Within ML-DFT-r2SCAN, YGeTe [I4/mmm] is found to have a cohesive energy (E_coh) of 4.45 eV per atom.
Within ML-r²SCAN+rVV10, Cs4SrRh4 [P-31m] is found to have a cohesive energy (E_coh) of 3.01 eV per atom.
InLiNiF6 [P212121] was studied in ML-DFT-r2SCAN, where its cohesive energy (E_coh) equals 4.25 eV per atom.
SrBaGa4O8 [Imm2] was studied in ML-DFT-r2SCAN, where its cohesive energy (E_coh) equals 5.16 eV per atom.
Within ML-DFT-r2SCAN, Y2BaPt3Ga4 [P-4m2] is found to have a cohesive energy (E_coh) of 4.83 eV per atom.
Within ML-DFT-r2SCAN, La2PtZn3Ge4 [P-4m2] is found to have a cohesive energy (E_coh) of 3.95 eV per atom.
FIrSb [Cmcm] was studied in ML-DFT-r2SCAN, where its cohesive energy (E_coh) equals 4.52 eV per atom.
Within ML-DFT-r2SCAN, Fe3Ir7Pd3Rh5 [C2/m] is found to have a cohesive energy (E_coh) of 5.81 eV per atom.
V5Ga6Zn [Immm] was studied in ML-DFT-r2SCAN, where its cohesive energy (E_coh) equals 3.69 eV per atom.
Na3HfMg4Sc2N7 [Cm] was studied in ML-DFT-r2SCAN, where its cohesive energy (E_coh) equals 4.53 eV per atom.
CaWSe3 [R32] was studied in ML-r²SCAN+rVV10, where its cohesive energy (E_coh) equals 4.70 eV per atom.
Within ML-DFT-r2SCAN, HoScIn2O6 [R3] is found to have a cohesive energy (E_coh) of 5.86 eV per atom.
Cs2TlAgCl6 [R3] was studied in ML-r²SCAN+rVV10, where its cohesive energy (E_coh) equals 3.02 eV per atom.
K6Ti12Sb4O33 [Pca21] was studied in ML-r²SCAN+rVV10, where its cohesive energy (E_coh) equals 5.96 eV per atom.
Within ML-DFT-r2SCAN, Ta4Nb4Sn11As5 [Amm2] is found to have a cohesive energy (E_coh) of 4.71 eV per atom.
Within ML-DFT-r2SCAN, CsK3Zn2Sn2 [Pm] is found to have a cohesive energy (E_coh) of 1.84 eV per atom.